Surrogate-model predictions for real and hypothetical materials:

Calculations on a Ba dopant on a Rb site (BaRb) in AgO4RbSe [P63, #173] (under the most favorable growth conditions for the defect) with ML-r2SCAN with HSE06 band edges (remark: further charges may be stable) yield a formation energy with the Fermi level at midgap of 0.42 eV. Calculations on a Se vacancy (VSe) in CoMnNaRbSe3 [P212121, #19] (under the most favorable growth conditions for the defect) with ML-r2SCAN+rVV10 with HSE06 band edges (remark: further charges may be stable) yield a formation energy with the Fermi level at midgap of 2.10 eV. Calculations on interstitial Se (Se_i) in Cs6Mg4S3Se5Zn [P21, #4] (under the most favorable growth conditions for the defect) with ML-r2SCAN with HSE06 band edges (remark: further charges may be stable) yield a formation energy with the Fermi level at midgap of 0.95 eV. Calculations on a Ba-on-Ca antisite (BaCa) in BaCaSn [Pnma, #62] (under the most favorable growth conditions for the defect) with ML-r2SCAN with HSE06 band edges (remark: further charges may be stable) yield a formation energy with the Fermi level at midgap of 0.20 eV. With ML-r2SCAN with HSE06 band edges, we obtain for a Bi dopant on a Zn site (BiZn) in MgS3Zn2 [Imm2, #44] (under the most favorable growth conditions for the defect) (remark: further charges may be stable) a formation energy with the Fermi level at midgap of 1.42 eV. With ML-r2SCAN with HSE06 band edges, we obtain for C on N's site in ZnReN2 [P63/mmc] (in the growth that favours it most) (remark: further charges may be stable) a formation energy with the Fermi level at midgap of 0.75 eV. Calculations on Br on Se's site in Zn3In2Se6 [R3] (in the growth that favours it most) with ML-r2SCAN+rVV10 with HSE06 band edges (remark: further charges may be stable) yield a formation energy with the Fermi level at midgap of 0.29 eV. Calculations on a Na interstitial defect (Na_i) in Al2O6W [P-31m, #162] with an ML model of the study of a defect (r2SCAN, against HSE06's band edges, with one trapped carrier's self-interaction removed) (remark: further charges may be stable) yield a defect formation energy at mid-gap under the most favorable growth conditions of 2.08 eV. With an ML model of the study of a defect (r2SCAN, against HSE06's band edges), we obtain for a H interstitial defect (H_i) in CdGa8Mg3O16 [P2, #3] (remark: further charges may be stable) a defect formation energy at mid-gap under the most favorable growth conditions of 0.37 eV. Calculations on a N dopant on an O site (NO) in mullite-type Al4Bi2O9 (under the most favorable growth conditions for the defect) with ML-r2SCAN with HSE06 band edges (remark: further charges may be stable) yield a formation energy with the Fermi level at midgap of 3.60 eV. With ML-r2SCAN with HSE06 band edges, we obtain for a Ge dopant on a P site (GeP) in ordered Ga0.75Al0.25P [P-43m, #215] (under the most favorable growth conditions for the defect) (remark: further charges may be stable) a formation energy with the Fermi level at midgap of 0.61 eV. With an ML model of the study of a defect (r2SCAN+rVV10, against HSE06's band edges), we obtain for a Mn dopant on an Au site (MnAu) in AuPSr2 [P21/m, #11] (remark: further charges may be stable) a defect formation energy at mid-gap under the most favorable growth conditions of 0.92 eV. With ML-r2SCAN with HSE06 band edges, we obtain for a Zn vacancy (VZn) in wurtzite-stannite copper zinc tin sulfide (under the most favorable growth conditions for the defect) (remark: further charges may be stable) a formation energy with the Fermi level at midgap of 1.26 eV. With an ML model of the study of a defect (r2SCAN+rVV10, against HSE06's band edges), we obtain for a H interstitial defect (H_i) in Lu2OS2 [P4/nmm, #129] (remark: further charges may be stable) a defect formation energy at mid-gap under the most favorable growth conditions of 1.07 eV. With ML-r2SCAN with HSE06 band edges, we obtain for S on As's site in CaMg2As2 [P-3m1] (in the growth that favours it most) (remark: further charges may be stable) a formation energy with the Fermi level at midgap of 0.30 eV. With ML-r2SCAN with HSE06 band edges, we obtain for a S-on-Se antisite (SSe) in Ac2S2Se [Immm, #71] (under the most favorable growth conditions for the defect) (remark: further charges may be stable) a formation energy with the Fermi level at midgap of 0.11 eV. Calculations on a S dopant on a N site (SN) in silicon nitride [P63/m, #176] with an ML model of the study of a defect (r2SCAN, against HSE06's band edges) (remark: further charges may be stable) yield a defect formation energy at mid-gap under the most favorable growth conditions of 3.47 eV. With ML-r2SCAN with HSE06 band edges, we obtain for a H interstitial defect (H_i) in indium gallium zinc oxide [Cmcm, #63] (under the most favorable growth conditions for the defect) (remark: further charges may be stable) a formation energy with the Fermi level at midgap of -0.26 eV. Calculations on a F dopant on an O site (FO) in lanthanum tantalate [P21/c, #14] (under the most favorable growth conditions for the defect) with ML-r2SCAN with HSE06 band edges (remark: further charges may be stable) yield a formation energy with the Fermi level at midgap of -1.27 eV. With ML-r2SCAN with HSE06 band edges, we obtain for Cu vacancy in Cu3NbBi4 [P-43m] (in the growth that favours it most) (remark: further charges may be stable) a formation energy with the Fermi level at midgap of 0.31 eV. With ML-r2SCAN with HSE06 band edges, we obtain for Al on Ti's site in Ba2TiO4 [P21/c] (in the growth that favours it most) (remark: further charges may be stable) a formation energy with the Fermi level at midgap of -0.63 eV. With an ML model of the study of a defect (r2SCAN, against HSE06's band edges, with one trapped carrier's self-interaction removed), we obtain for a F dopant on an O site (FO) in calcium bismuth titanate [Cmc21, #36] (remark: further charges may be stable) a defect formation energy at mid-gap under the most favorable growth conditions of -0.40 eV. With ML-r2SCAN with HSE06 band edges, we obtain for interstitial Li (Li_i) in AlBaBr4Cl3Li2 [P2/c, #13] (under the most favorable growth conditions for the defect) (remark: further charges may be stable) a formation energy with the Fermi level at midgap of -0.01 eV. Calculations on an In dopant on a Cd site (InCd) in ordered CdSe0.25S0.75 [Pmn21, #31] (under the most favorable growth conditions for the defect) with ML-r2SCAN+rVV10 with HSE06 band edges (remark: further charges may be stable) yield a formation energy with the Fermi level at midgap of -0.54 eV. With an ML model of the study of a defect (r2SCAN+rVV10, against HSE06's band edges), we obtain for a F interstitial defect (F_i) in LiMgNaS2 [P3m1, #156] (remark: further charges may be stable) a defect formation energy at mid-gap under the most favorable growth conditions of 1.10 eV. Calculations on a Cd dopant on a Sb site (CdSb) in BiSb7Te12 [C2/m, #12] with an ML model of the study of a defect (r2SCAN+rVV10, against HSE06's band edges) (remark: further charges may be stable) yield a defect formation energy at mid-gap under the most favorable growth conditions of -0.13 eV. Calculations on a Ni dopant on a Cu site (NiCu) in BCuSe4Sn [I-4, #82] (under the most favorable growth conditions for the defect) with ML-r2SCAN+rVV10 with HSE06 band edges (remark: further charges may be stable) yield a formation energy with the Fermi level at midgap of 0.57 eV. With ML-r2SCAN+rVV10 with HSE06 band edges, we obtain for a Na dopant on a Ba site (NaBa) in Ba3P2Se8 [P21/c, #14] (under the most favorable growth conditions for the defect) (remark: further charges may be stable) a formation energy with the Fermi level at midgap of 0.24 eV. With ML-r2SCAN+rVV10 with HSE06 band edges, we obtain for a K dopant on a Ba site (KBa) in AlBaGaTe4 [P4/nbm, #125] (under the most favorable growth conditions for the defect) (remark: further charges may be stable) a formation energy with the Fermi level at midgap of 0.24 eV. Calculations on O vacancy in C3H3NOS2 [P21/c] with an ML model of the study of a defect (r2SCAN, against HSE06's band edges) (remark: further charges may be stable) yield a defect formation energy at mid-gap under the most favorable growth conditions of 0.71 eV. With an ML model of the study of a defect (r2SCAN, against HSE06's band edges), we obtain for a H interstitial defect (H_i) in Al7BN8 [Cm, #8] (remark: further charges may be stable) a defect formation energy at mid-gap under the most favorable growth conditions of 1.27 eV. With ML-r2SCAN with HSE06 band edges, we obtain for a vanadium-on-Ba antisite in barium metavanadate [C2/m, #12] (under the most favorable growth conditions for the defect) (remark: further charges may be stable) a formation energy with the Fermi level at midgap of 1.02 eV.